Machine-learning estimates for known or invented materials (not calculations).

Task: estimate the ML-DFT (r2SCAN) result for amorphous SiO2/HfO2 with an oxide layer of 75% Te and 25% U (remark: a learned potential made the glass; this method failed a lab check; the HfO2 is largely crystalline).
Answer: threshold voltage shift ΔV_th -0.729 V

Task: estimate the ML-r²SCAN with HSE06 band edges result for the H-terminated diamond (111)–Ti₃Ir interface (remark: this method failed a lab check).
Answer: φ_Bn 4.50 eV

Task: estimate the ML-DFT (r2SCAN) result for OZr5Ru6 (Cmmm).
Answer: formation energy -0.92 eV per atom

Task: estimate the ML-r²SCAN+rVV10 result for tetragonal CsTl(SeH)₂ (I4/m, #87) (calculated at 300 K).
Answer: monoisotopic lattice thermal conductivity 0.48 W m-1 K-1

Q: What does an ML model of a dielectric-dependent hybrid with spin–orbit coupling give for LaSc₀.₂₅In₀.₇₅O₃/PbHf₀.₅Ge₀.₅O₃, coherently strained to (001)-oriented La₀.₅Bi₀.₅LuO₃ (remark: this method failed a lab check)?
A: The valence band offset of LaSc₀.₂₅In₀.₇₅O₃ with respect to PbHf₀.₅Ge₀.₅O₃ is -0.61 eV.

Q: What does ML-r²SCAN+rVV10 give for Pr3RhTe4 (P32) (temperature: 300)?
A: The isotopically pure average lattice thermal conductivity at room temperature (r2SCAN, BTE) is 0.94 W m-1 K-1.

Task: estimate the ML-DFT (r2SCAN) result for tetragonal CuCoF₄ (I4/mcm, #140).
Answer: hole effective mass 14.6 m_e

Task: estimate the ML-DFT (r2SCAN) result for amorphous Ti91P9 (remark: a learned potential made the glass; the modulus is about 15% above a fully relaxed glass's).
Answer: elastic modulus 105 GPa

Q: What does ML-r²SCAN+rVV10 with HSE06 band edges give for a fluorine dopant on a sulfur site (FS) in monoclinic Cd₃Se₂S (Cc, #9) (remark: further charges may be stable)?
A: The E(0/+1) - E_VBM is 1.69 eV.

Q: What does ML-r²SCAN+rVV10 on a learned potential's paths give for diffusion of interstitial antimony in wurtzite boron antimonide (path: the easiest)?
A: The migration energy barrier is 0.52 eV.

Task: estimate the ML-r²SCAN on a learned potential's paths result for diffusion of interstitial gold in orthorhombic Mg₃SnGe₃Pb₄Au₆S₁₇ (Pmn2₁, #31) (ion charge: 1, path: the easiest).
Answer: migration energy barrier 0.42 eV

Q: What does ML-DFT (r2SCAN) give for a dilute Pd solute in cubic rhenium (Pm-3n, #223)?
A: The enthalpy of solution from the pure element is 0.13 eV.